# Predictions of a model fitted to DFT for known or invented materials (not simulated directly)

* Ca2Pt3VGe4 (space group P-4m2, no. 115): ML-DFT-r2SCAN plasma frequency 3.06 eV
* Ti4Mn3Ir (space group Pmmm, no. 47): ML-DFT-r2SCAN plasma frequency 4.19 eV
* NiTlTe (space group Pmn21, no. 31): ML-DFT-r2SCAN plasma frequency 3.24 eV
* Sr12ZnAg10Pd (space group P321, no. 150): ML-DFT-r2SCAN plasma frequency 3.11 eV
* Mo2Cu8Al (space group I4/mcm, no. 140): ML-DFT-r2SCAN plasma frequency 3.76 eV
* Sc8In3Sn6Sb2Te17 (space group Pm, no. 6): ML-DFT-r2SCAN plasma frequency 1.79 eV
* Pt2InSn (space group P6222): ML-DFT-r2SCAN plasma frequency 5.71 eV
* Ni6GeBi (space group Pmm2): ML-DFT-r2SCAN plasma frequency 4.00 eV
* Sn12GeGa3 (space group P4/mmm, no. 123): ML-DFT-r2SCAN plasma frequency 7.79 eV
* YMgGa3 (space group Cmcm): ML-DFT-r2SCAN plasma frequency 4.16 eV
* Y3Sn2Ga (space group Pmmm, no. 47): ML-DFT-r2SCAN plasma frequency 3.52 eV
* HfTi3Ir10Pt2 (space group P4/mmm): ML-DFT-r2SCAN plasma frequency 4.43 eV